Machine-learning estimates, not calculations

| Crystal | Symmetry | Case | Functional | Remark | Result |
|---|---|---|---|---|---|
| β-Si₃N₄ | P6₃/m | Ca substitutional on Si neighboring a S substitutional on N (CaSi–SN) | surrogate HSE06 hybrid DFT | - | pairing energy (energy released on pairing) for neutral pair from neutral constituents 4.87 eV |
| 4H-SiC | P6₃mc | Ga substitutional on Si neighboring an interstitial N atom (Ga_{Si}–Nᵢ) | estimated HSE06 hybrid DFT | shallow levels aren't counted | (+2/+1) thermodynamic transition level above the valence band edge 0.11 eV |
| wurtzite GaN | P63mc | Ni on Ga's site next to W on Ga's site | ML-estimated HSE06 hybrid DFT | shallow levels aren't counted | (+1/0) thermodynamic transition level above the valence band edge 2.31 eV |
| bixbyite In2O3 | Ia-3 | Be on In's site next to Mg on In's site | ML-HSE06 hybrid DFT | shallow levels aren't counted | (-1/-2) thermodynamic transition level above the valence band edge 1.68 eV |
| baddeleyite (ZrO₂) | - | Al substitutional on Zr neighboring a Cd substitutional on Zr (AlZr–CdZr) | ML-HSE06 hybrid DFT | - | pairing energy (energy released on pairing) for Al_{Zr}′ + Cd_{Zr}× -> (Al_{Zr}–Cd_{Zr})′ 1.16 eV |
| cubic diamond (C) | - | Al on a lattice site neighboring an interstitial Cl atom (Al_{C}–Clᵢ) | ML-estimated HSE06 hybrid DFT | - | pairing energy (energy released on pairing) for Al_{C}′ + Clᵢ′ -> (Al_{C}–Clᵢ)′′ 0.34 eV |
| zinc-blende AlAs | - | diffusion of interstitial Au, singly positive | ML-predicted r2SCAN meta-GGA | - | migration barrier 0.44 eV |
| sphalerite ZnSe | - | C substitutional on Se neighboring a La substitutional on Zn (CSe–LaZn) | ML-estimated HSE06 hybrid DFT | - | pairing energy (energy released on pairing) for neutral pair from neutral constituents 2.82 eV |